compound, symmetry, system, method, remark, result
tetragonal AlCa4Po4B7O24, "I4mm, #107", -, ML-DFT (r2SCAN), -, average electron effective mass 0.94 m_0
Zr2Cu deposited on GaN(000-1), -, -, ML-r2SCAN with HSE06 band edges, this method failed a lab check, Schottky barrier height for electrons 0.17 eV
melt-quenched amorphous Ga13Si10As37Te26Se14 (at.%), -, -, an ML model of a learned potential, -, volumetric mass density 4.65 g/cm3
rhombohedral ScAgGeSeS3, "R-3, #148", -, ML-hybrid DFT (HSE06), -, predicted energy band gap 2.31 eV
1L HfS2 supported on Ti2CCl2, -, -, ML-r2SCAN+rVV10, -, rigid work of separation 0.24 J/m²
Ta2Mn7FeAu, P-4m2, -, ML-DFT (r2SCAN), -, predicted energy band gap 0.00 eV
orthorhombic In3Ir2Ti2Hf, "Amm2, #38", -, ML-DFT (r2SCAN), -, B_0 141 GPa
yttrium aluminium monoclinic (Al2Y4O9), -, "neutral Al vacancy, Al-rich conditions", ML-DFT (r2SCAN), -, E_form 11.42 eV